Compound & Functional & Remark & Mean bond length [Å] \\
\hline
amorphous 65.5TiO₂-12.5Al₂O₃-15.5SiO₂-6.5B₂O₃ (mol%) & ML-r2SCAN+rVV10 & a learned potential made the glass & 1.827 \\
amorphous 36.1La₂O₃-63.9MgO (mol%) & ML-r2SCAN+rVV10 & a learned potential made the glass & 2.295 \\